Surrogate-model predictions

{"compound": "4H-SiC", "system": "As_Si-S_C complex", "method": "ML-HSE06", "energy released by the reaction As_Si(+1) + S_C(+1) → As_Si–S_C(+2) [eV]": -0.21}
{"compound": "monoclinic HfO2", "system": "complex of Na on the Hf site and substitutional Sr on the Hf sublattice", "method": "ML-predicted HSE06", "binding energy of the complex formed via Na_Hf(-1) + Sr_Hf(0) → Na_Hf–Sr_Hf(-1) [eV]": 1.51}
{"compound": "beta-Si3N4", "system": "Ca_Si substitution paired with niobium at a silicon site", "method": "ML-HSE06", "remark": "shallow levels aren't counted", "ε(+1/0) − E_V [eV]": 0.93}
{"compound": "α-quartz SiO2", "system": "Sb replacing a Si atom paired with substitutional Sn on the Si sublattice", "method": "ML-HSE06", "remark": "shallow levels aren't counted", "E(+1/-1) − E_VBM [eV]": 4.47}
{"compound": "c-BN", "system": "complex of C at a B site and Ti in place of one B atom", "method": "ML-HSE06", "pair binding energy at total charge -2 [eV]": 1.38}
{"compound": "Hf0.5Zr0.5O2 in hafnia's polar orthorhombic form, with Hf and Zr in alternate (001) planes", "system": "nearest-neighbour pair of Al occupying one Zr site and a single Ba atom replacing Zr", "method": "surrogate HSE06", "binding energy (Fermi level at mid-gap) [eV]": 0.35}
{"compound": "theta-Al2O3", "system": "C on O's site next to Mg on Al's site", "method": "estimated HSE06", "binding energy (positive if they attract) (C_O(0) + Mg_Al(-1) → C_O–Mg_Al(-1)) [eV]": -0.26}
{"compound": "C", "system": "Be on the C site paired with a C vacancy [-1], diamond-cubic", "method": "ML-predicted r2SCAN", "migration barrier [eV]": 4.64}
{"compound": "bixbyite In2O3", "system": "B atom occupying an In site paired with Mn substituting for In", "method": "ML-predicted HSE06", "binding energy for E_F pinned at the host's own trapped hole's level [eV]": -0.03}
{"compound": "bromellite (beryllium oxide)", "system": "interstitial vanadium atom complexed with B at the Be position", "method": "estimated HSE06", "binding energy of the complex (B_Be′ + vanadium_i′ -> (B_Be–vanadium_i)′′, positive if bound) [eV]": 3.86}
{"compound": "quartz-type GeO2", "system": "interstitially diffusing W [0]", "method": "estimated r2SCAN", "long-range migration barrier [eV]": 1.6}
{"compound": "ZrSiO4", "space_group": "I41/amd", "system": "1NN complex of a single Cu atom replacing Si with Al substituting for Si", "method": "ML-predicted HSE06", "binding energy, neutral complex from neutral partners [eV]": 0.64}